La5Ag2Sb [I4/mcm]
functional: ML-r²SCAN
formation energy from the elements: -0.50 eV atom⁻¹

Y2CoNiIr4 [C2/m], (21-1) surface
functional: ML-r²SCAN
surface energy σ: 2.12 J/m^2